Estimates, from a fitted model

Table. ML-estimated volume per atom [Å³].
Ba2Pr2Se3O2 (P21/c) = 26.1
PbHf2O6 = 12.44
Fe2SO2 = 12.97
triclinic RbHClF7 (P-1, No. 2) = 14.73
Ag2MnSb4Te4S4 = 26.2
Rb2.4Cs1.6K2CuSi2O8 = 18.66
Be3Mn2CaGe3O12 = 11.17
Hg2As4Cd3O15 = 13.70
Mn2ZrEu4H6Cl4 = 17.17
Ge8H3Bi2Br4MnO3 = 22.8
Mn12Sm = 13.89
cubic C3H3LiMnO6 (P213, No. 198) = 11.35
Ca3Gd2V2O11 = 13.84
Gd6Co23 = 14.53
GaCr2CsSe8 = 27.8
Mg3RhH3O6 = 8.60
RbFeBi = 32.2
NdTlSe3 = 27.9
TlBa1.94Pb0.06YCd2O7 = 15.96
CuC5H3N3BrO = 13.07
Zn4NaAs3O12 = 12.72
trigonal CdCr2MgO8 (P-3m1, No. 164) = 13.76
HCSO3Cl3 = 18.10
TlSmS2O8 = 14.13